Values estimated by a neural network (not calculations)

amorphous In80Si11Mg9 oxide
functional: ML-DFT (r2SCAN)
remark: a learned potential made the glass
low-frequency dielectric constant: 14.4

amorphous Zr oxynitride with 13% N
functional: ML-DFT (r2SCAN)
remark: a learned potential made the glass
low-frequency dielectric constant: 25.8

glassy Ge$_{69}$Si$_{23}$Te$_{8}$
functional: ML-DFT (r2SCAN)
remark: a learned potential made the glass
low-frequency dielectric constant: 20.5

glassy SiO$_{2}$-HfO$_{2}$-Al$_{2}$O$_{3}$-ZrO$_{2}$ (molar ratio 47.6:34.6:8.1:9.7)
functional: ML-DFT (r2SCAN)
remark: a learned potential made the glass
low-frequency dielectric constant: 9.1

glassy Si$_{0.65}$Hf$_{0.35}$O$_{1.61}$N$_{0.26}$
functional: ML-DFT (r2SCAN)
remark: a learned potential made the glass
low-frequency dielectric constant: 8.3

amorphous S87Ti13 oxide
functional: ML-DFT (r2SCAN)
remark: a learned potential made the glass
low-frequency dielectric constant: 8.1

glassy P$_{2}$O$_{5}$-SiO$_{2}$ (molar ratio 49.3:50.7)
functional: ML-DFT (r2SCAN)
remark: a learned potential made the glass
low-frequency dielectric constant: 4.60

melt-quenched amorphous Ni$_{20}$Y$_{80}$ (3.317 g/cm3)
functional: ML-DFT (r2SCAN)
remark: a learned potential made the glass
low-frequency dielectric constant: 16.8

glassy SnO$_{2}$-ZnO-In$_{2}$O$_{3}$-HfO$_{2}$ (molar ratio 67.7:16.1:7.5:8.6)
functional: ML-DFT (r2SCAN)
remark: a learned potential made the glass
low-frequency dielectric constant: 15.3

amorphous Hf88W12 oxide
functional: ML-DFT (r2SCAN)
remark: a learned potential made the glass
low-frequency dielectric constant: 17.7

glassy S$_{44}$Te$_{32}$Ge$_{24}$
functional: ML-DFT (r2SCAN)
remark: a learned potential made the glass
low-frequency dielectric constant: 11.2

glassy TiO$_{2}$-Ta$_{2}$O$_{5}$-Al$_{2}$O$_{3}$ (molar ratio 71:23.2:5.8)
functional: ML-DFT (r2SCAN)
remark: a learned potential made the glass
low-frequency dielectric constant: 22.4

glassy SnO$_{2}$-In$_{2}$O$_{3}$-Al$_{2}$O$_{3}$ (molar ratio 72.6:16.6:10.8)
functional: ML-DFT (r2SCAN)
remark: a learned potential made the glass
low-frequency dielectric constant: 14.2

amorphous Hf40Al35Zr25 oxynitride with 24% N
functional: ML-DFT (r2SCAN)
remark: a learned potential made the glass
low-frequency dielectric constant: 18.9

amorphous Zn66Si34 oxide
functional: ML-DFT (r2SCAN)
remark: a learned potential made the glass
low-frequency dielectric constant: 9.0

amorphous Nb53Si47 oxide
functional: ML-DFT (r2SCAN)
remark: a learned potential made the glass
low-frequency dielectric constant: 10.0